Approximate values: calculated results with some random noise added.

Applied to the V_{Hf}–Si_{Hf} center in Hf1 O2 (Pca2₁) (remark: the host may rearrange around Si_Hf–v_Hf(0)), approximate hybrid DFT (HSE06) gives the metastable (0/−) CTL above the VBM as 1.96 eV.
As for the Gaᵢ–N_{O} center in monoclinic Ga₂O₃, the metastable (+/0) CTL above the VBM with approximate DFT (r2SCAN) comes out at about 2.8 eV.
With approximate hybrid DFT (HSE06), the metastable (−/2−) CTL above the VBM for the Hᵢ–Ga_{Si} center in 4H-SiC is about 1.59 eV.
The approximate DFT (r2SCAN) result for the metastable (−/2−) CTL above the VBM of the Sr_{Hf}–Sr_{Hf} center in Hf1 O4 Zr1 (Pc, ordered mixed crystal) is about 0.1 eV.
Within the approximate hybrid DFT (HSE06) approximation, the metastable (2−/3−) CTL above the VBM for the V_{Y}–Al_{Y} center in bixbyite Y₂O₃ takes the value 1.8 eV.
The entry for the V_{O}–Hf_{Ga} center in monoclinic Ga₂O₃ (remark: Hf_Ga–v_O(+3) has rearranged away from the named sites) records the approximate DFT (r2SCAN) metastable (3+/2+) CTL above the VBM as about 2.6 eV.
Q: What is the approximate hybrid DFT (HSE06) metastable (4+/3+) CTL above the VBM for the W_{Hf}–S_{O} center in baddeleyite-type HfO₂ (remark: a level of S_O–W_Hf may be missing)? A: 1.49 eV.
The table lists the approximate DFT (r2SCAN) metastable (−/2−) CTL above the VBM for the V_{Sb}–V_{Ga} center in GaSb-I as about 0.06 eV.
The approximate hybrid DFT (HSE06) functional places the metastable (−/2−) CTL above the VBM for the V_{Zn}–Mg_{Zn} center in Ga1 In1 O4 Zn1 (P2/m, ordered mixed crystal) at about 1.41 eV.
